# A fitted model's guesses for materials that may not exist (not calculations)

Calculations on SnPd₆Al [P4/mmm] with ML-r2SCAN meta-GGA yield a shear modulus μ of 52 GPa.

With ML-r2SCAN meta-GGA, we obtain for CuRu₃Y₄ [Pmm2] a shear modulus μ of 30.4 GPa.

With ML-r2SCAN meta-GGA, we obtain for FeZn₃HoLa [P6₃/mmc] a shear modulus μ of 30.7 GPa.

With ML-r²SCAN+U, we obtain for SiRu₃O₈ [R-3] a shear modulus μ of 129 GPa.

Calculations on NbCuO₂ [Pmna] with ML-r²SCAN+U yield a shear modulus μ of 52 GPa.

With ML-r2SCAN meta-GGA, we obtain for AgPt₂PdCa₄ [R-3m] a shear modulus μ of 26.2 GPa.

Calculations on Sc₄AsP₂S [P2/m] with ML-r2SCAN meta-GGA yield a shear modulus μ of 71 GPa.

With ML-r²SCAN+rVV10, we obtain for S5I2O18 [C2/c] a shear modulus μ of 11.6 GPa.

Calculations on Nb₃FeBi₂O₁₂ [C2/m] with ML-r²SCAN+U yield a shear modulus μ of 72 GPa.

Calculations on ScAl14N15 [Cmc21] with ML-r2SCAN meta-GGA yield a shear modulus μ of 120 GPa.

Calculations on Ru2IrO7 [P42/mmc] with ML-r²SCAN+rVV10 yield a shear modulus μ of 96 GPa.

With ML-r2SCAN meta-GGA, we obtain for ordered SrMg₁.₅Zn₁.₅Si₂ [Pmc2₁] a shear modulus μ of 42.7 GPa.